Surrogate-model predictions

Q: What does ML-r²SCAN+rVV10 give for the fcc Rh (100)/tetragonal ZnF2 (100) interface (remark: this method failed a lab check: work of separation)?
A: The work of separation is 0.75 J m⁻².

Task: estimate the ML-r²SCAN+rVV10 result for the B2 HoRh (110)/tetragonal Zr2Si (001) interface.
Answer: work of separation 3.24 J m⁻²

Q: What does ML-r²SCAN+rVV10 give for the hexagonal Zr (10-10)/wurtz-stannite Cu2HgSiSe4 (110) interface (remark: this method failed a lab check: work of separation)?
A: The work of separation is 2.65 J m⁻².

Task: estimate the ML-r²SCAN+rVV10 result for Pm-3m SrTl(110) on Pm-3m TaIr3(110).
Answer: work of separation 3.39 J m⁻²

Q: What does ML-r²SCAN+rVV10 give for the hexagonal TiSe (10-10)/tetragonal PtS (001) interface (remark: this method failed a lab check: work of separation)?
A: The work of separation is 1.87 J m⁻².

Task: estimate the ML-r²SCAN+rVV10 result for P63mc GaN(0001)A on Fm-3m PbTe(100).
Answer: work of separation 0.99 J m⁻²

Q: What does ML-r²SCAN+rVV10 give for the hexagonal MoC (11-20)/tetragonal BaNb4O6 (001) interface?
A: The work of separation is 1.94 J m⁻².

Q: What does ML-r²SCAN+rVV10 give for the monoclinic Ni3Sn4 (100)/rhombohedral KHoS2 (0001) interface (remark: this method failed a lab check: work of separation)?
A: The work of separation is 0.44 J m⁻².

Task: estimate the ML-r²SCAN+rVV10 result for the tetragonal WSi2 (001)/orthorhombic PtGe2 (101) interface.
Answer: work of separation 2.76 J m⁻²

Task: estimate the ML-r²SCAN+rVV10 result for the fluorite-type DyH2 (111)/tetragonal HgCdTe2 (100) [zincblende (110)] interface (remark: this method failed a lab check: work of separation).
Answer: work of separation 1.23 J m⁻²

Q: What does ML-r²SCAN+rVV10 give for the A15 Nb3Au (100)/cubic GaP (110) interface (remark: this method failed a lab check: work of separation)?
A: The work of separation is 2.73 J m⁻².

Task: estimate the ML-r²SCAN+rVV10 result for the marcasite-type NiSb2 (010)/hexagonal Sc2O2S (0001) interface (remark: this method failed a lab check: work of separation).
Answer: work of separation 0.33 J m⁻²

Task: estimate the ML-r²SCAN+rVV10 result for I41/amd YSi2(103) on P6/mmm BaAg5(10-10).
Answer: work of separation 1.53 J m⁻²

Task: estimate the ML-r²SCAN+rVV10 result for the tetragonal Ba3SiO5 (112)/cubic Li2Se (110) interface.
Answer: work of separation 0.49 J m⁻²

Q: What does ML-r²SCAN+rVV10 give for the cubic BeS (100)/rhombohedral IrF3 (10-14) interface?
A: The work of separation is 2.93 J m⁻².

Q: What does ML-r²SCAN+rVV10 give for the cubic ScNiSb (110)/tetragonal Cu2ZnSiTe4 (110) interface?
A: The work of separation is 1.23 J m⁻².

Q: What does ML-r²SCAN+rVV10 give for the orthorhombic AuSn4 (001)/body-centered tetragonal In (001) interface?
A: The work of separation is 0.97 J m⁻².

Task: estimate the ML-r²SCAN+rVV10 result for Ta (110) on a scheelite-structured BaWO4 (101) substrate (remark: this method failed a lab check: a work of adhesion's change between two substrates).
Answer: work of separation 0.87 J m⁻²

Task: estimate the ML-r²SCAN+rVV10 result for the β-MoTe2 (001)/cubic PbSe (110) interface (remark: this method failed a lab check: work of separation).
Answer: work of separation 0.39 J m⁻²

Task: estimate the ML-r²SCAN+rVV10 result for CuZn (110) on a rock salt-structured TiC (001) substrate (remark: this method has passed no lab check, and failed one on pairs that react).
Answer: work of separation 2.26 J m⁻²

Q: What does ML-r²SCAN+rVV10 give for the B20 PdGa (100)/monoclinic TaAs2 (10-1) interface?
A: The work of separation is 1.46 J m⁻².

Task: estimate the ML-r²SCAN+rVV10 result for the cubic V3Sb (110)/cubic Cu3NbSe4 (110) interface (remark: this method failed a lab check: work of separation).
Answer: work of separation 2.96 J m⁻²

Task: estimate the ML-r²SCAN+rVV10 result for the tetragonal RbAgO (110)/trigonal SrMg2Bi2 (10-11) interface.
Answer: work of separation 0.66 J m⁻²

Q: What does ML-r²SCAN+rVV10 give for the orthorhombic LiC (011)/X1-La2SiO5 (100) interface?
A: The work of separation is 0.89 J m⁻².

Task: estimate the ML-r²SCAN+rVV10 result for the hcp Os (0001)/anti-ThCr2Si2-type Gd2BiO2 (101) interface.
Answer: work of separation 2.17 J m⁻²

Task: estimate the ML-r²SCAN+rVV10 result for La (111) on a FeB-structured TiB (210) substrate (remark: this method has passed no lab check, and failed one on pairs that react).
Answer: work of separation 2.75 J m⁻²

Task: estimate the ML-r²SCAN+rVV10 result for I4/m Ti4O5(100) on Pbcn FeAl3Si2(001).
Answer: work of separation 2.32 J m⁻²

Q: What does ML-r²SCAN+rVV10 give for Fm-3m Pd(100) on Fd-3m LaRh2(111)?
A: The work of separation is 3.46 J m⁻².

Task: estimate the ML-r²SCAN+rVV10 result for Fm-3m Ag(100) on P42/nmc ZrO2(100) (remark: this method failed a lab check: work of separation).
Answer: work of separation 0.85 J m⁻²

Task: estimate the ML-r²SCAN+rVV10 result for P63/mmc Co(0001) on P-3m1 MgAl2C2(10-11) (remark: this method failed a lab check: work of separation).
Answer: work of separation 1.61 J m⁻²

Task: estimate the ML-r²SCAN+rVV10 result for Cmcm TaB(111) on F-43m ScNiBi(110) (remark: this method failed a lab check: work of separation).
Answer: work of separation 2.92 J m⁻²

Q: What does ML-r²SCAN+rVV10 give for Pd (111) on a molybdenum disilicide-structured MoSi2 (101) substrate (remark: this method has passed no lab check, and failed one on pairs that react)?
A: The work of separation is 4.38 J m⁻².